Wherever a method is named below, the value is a machine-learned estimate of what it would give, not a calculation or measurement. Some random noise has been added.

Surrogate r2SCAN meta-GGA | one Sb atom in place of a host Si atom at the interface between Mg and Si(100) (remark: an idealized interface) | segregation energy (energy change on moving the dopant from inside the semiconductor to its most stable interface site) | -0.8 eV
In the surrogate r2SCAN+rVV10 description of Bi(0001) on W-terminated W2B(001) (CuAl2 structure) with 13.8 atoms/nm² of S trapped beneath the film (remark: this method has passed no lab check, and failed one on pairs that react), the work of separation (relaxed separated slabs minus the joined interface, per unit area, with the impurity on its preferred side) is about 0.70 J/m^2.
The bulk-to-interface transfer energy (dopant energy at the best interface site minus that in the semiconductor) that surrogate r2SCAN meta-GGA assigns to Zn on the Si sublattice at the interface between CoSi (FeSi type) and Si(110) (remark: an idealized interface) is about -1.6 eV.
Surrogate r2SCAN meta-GGA puts the interface segregation energy (referenced to the dopant inside the semiconductor, negative if the best interface site attracts it) for B substituting for Si at the Si(111) face beneath a layer of Nb3Ir (relaxed from COD 4124664) (remark: an idealized interface) at -0.65 eV.
Surrogate HSE06 hybrid DFT E_bind for neutral pair from neutral constituents (> 0 is attractive) for a defect pair of a B substitutional and a Bi substitutional in diamond-cubic Ge: 1.1 eV.
What does surrogate r2SCAN meta-GGA give for the work of separation (relaxed, with the impurity staying on whichever surface gives the lower energy) of an overlayer of RuAl(110) on W-terminated WC(0001) (tungsten carbide structure) with 6.2 atoms/nm² of B at the buried interface (remark: not checked against measurements)? 5.0 J/m^2.
With the surrogate r2SCAN+rVV10 functional, the interfacial work of separation for the interface between TiAl(101) and TaB(111) (CrB structure) containing 11.7 C atoms per square nanometre (remark: this method has passed no lab check, and failed one on pairs that react) works out to 4.1 J/m^2.
For reference, the surrogate r2SCAN+rVV10 relaxed work of separation (cost per unit area of detaching the film, with the impurity on the more favourable face) for an overlayer of Sn(100) on CoSi2(111) (fluorite structure) with 10.7 atoms/nm² of S at the buried interface (remark: this method has passed no lab check, and failed one on pairs that react) is 1.0 J/m^2.
Note that the surrogate HSE06 hybrid DFT binding energy E$_{b}$ for neutral pair from neutral constituents (positive = bound) for Na on Ge's site next to interstitial W in zinc-blende SiGe (F-43m, an ordered alloy) is 2.1 eV.
Going by surrogate HSE06 hybrid DFT, the vacancy-dopant cluster binding energy (amount by which the neutral cluster lies below all its isolated neutral parts) for a vacancy whose nearest neighbours include one In and one Si in diamond-cubic Ge should be 1.4 eV.
Note on a Bi$_{\mathrm{C}}$-N$_{\mathrm{i}}$ pair in 3C-carborundum: E$_b$ (positive = bound) for neutral pair from neutral constituents with surrogate HSE06 hybrid DFT is 1.8 eV.
Estimated binding energy (positive if they attract) (between neutral defects) for phosphorus incorporated on the arsenic sublattice paired with phosphorus incorporated on the aluminum sublattice (PAs–PAl) in aluminium arsenide (AlAs) (surrogate HSE06 hybrid DFT): 0.63 eV.
For the Nb(Si)-Hf(i) associate in Si-I, the binding energy (positive if they attract) (between neutral defects) at the surrogate HSE06 hybrid DFT level of theory is about 2.0 eV.
Within surrogate r2SCAN meta-GGA, the impurity-modified work of separation for the Mo(110)/N-terminated Ta2N(11-21) (ε-Fe2N structure) boundary decorated with H at a coverage of 0.88 ML (remark: not checked against measurements) comes to 2.0 J/m^2.
Note on N at a site normally held by Si sitting between the amorphous Ti0.6Zn0.4O1.6 film and the SiGe(100) surface (remark: an idealized interface; a learned potential made the glass): minimum segregation energy (interface minus semiconductor interior, at the most favourable site) with surrogate r2SCAN meta-GGA is -1.5 eV.
With the surrogate r2SCAN meta-GGA functional, the segregation energy per atom (most stable interface position minus a position inside the semiconductor) for the C_Ge substitutional defect at the plane of contact between ScPd3 (relaxed from COD 1523568) and Ge(111) (remark: an idealized interface) works out to 0.07 eV.
The table lists the surrogate r2SCAN meta-GGA segregation energy per atom (most stable interface position minus a position inside the semiconductor) for one O atom in an interstitial position where YGe meets Si(100) (remark: an idealized interface) as -2.0 eV.
This section concerns a Pd substitutional adjacent to a Co substitutional in Si-I, whose binding energy (positive if they attract) (between neutral defects) in surrogate HSE06 hybrid DFT is 0.1 eV.
